Values estimated by a neural network (not calculations).

When La21Zr3Ag20Pd4 (space group Immm) is calculated with ML-r²SCAN, the plasma frequency is 2.24 eV. We ran ML-HSE06 on K3NaTl4Cl4F12 (space group C2/c) and found that its predicted bandgap energy is 3.57 eV. When Rb3Sb(O2)4 (space group I-42m) is calculated with ML-r²SCAN, the εs is 7.9. When melt-quenched amorphous Si0.29Te0.46Se0.25 is calculated with ML-r2SCAN with HSE06's shift (remark: a learned potential made the glass; this method failed a lab check), the predicted optical band gap (Tauc) is 1.32 eV. We ran ML-r2SCAN+rVV10 on Rh(001) on In2O3(110) (bixbyite structure) (remark: this method failed a lab check) and found that its W_sep is 2.11 J/m². When oxygen in iridium at 450 K is calculated with ML-r²SCAN, the Gibbs energy of GB segregation is -1.44 eV. We ran ML-r2SCAN, from the Fermi surface on MnPd2Ag (space group P4/mmm) and found that its average plasma frequency is 5.31 eV. We ran ML-r²SCAN on a neutral platinum vacancy (V_Pt) in CdPtO3 (space group R-3) (Pt-rich) and found that its formation energy is 5.30 eV. When Bi6WO12 (space group R-3) is calculated with ML-r²SCAN, the bulk elastic modulus is 72 GPa. We ran ML-r²SCAN on the (111) surface of SrGa2Te4 (space group Fddd) (from the bulk band edges) and found that its E_vac − E_VBM is 5.23 eV. When InGa2N3 (space group Cm) is calculated with ML-r²SCAN (remark: without LO-TO splitting), the highest Γ-point phonon frequency is 672 cm⁻¹. When a BiAlO3/LaAl0.5Sc0.5O3 heterostructure, strained to Y0.5Bi0.5ScO3 (001) is calculated with an ML model of a dielectric-dependent hybrid + SOC (remark: this method failed a lab check), the VBO (first layer relative to the second layer) is 0.74 eV.